Rough figures, taken from calculations and perturbed at random.

The predicted highest transition state energy for dopant hopping for vacancy-assisted diffusion of substitutional Sc on Ga sites in zinc-blende gallium(III) arsenide (triply negative), using approximate r²SCAN, is 0.2 eV.
According to approximate r²SCAN, the highest transition state energy for dopant hopping for vacancy-assisted diffusion of substitutional Mo on Ta sites in bcc tantalum metal equals about 1.1 eV.
For vacancy-assisted diffusion of substitutional F on O sites in hexagonal lanthanum(III) oxide (triply positive) (remark: The guest and the vacancy have formal charges of one sign, so they may repel, and be kept together only by the definition), the highest transition state energy for dopant hopping at the approximate r²SCAN level of theory is about 0.5 eV.
Within approximate r²SCAN, the highest transition state energy for dopant hopping for vacancy-assisted diffusion of substitutional Al on Nb sites in bcc niobium metal comes to 1.12 eV.
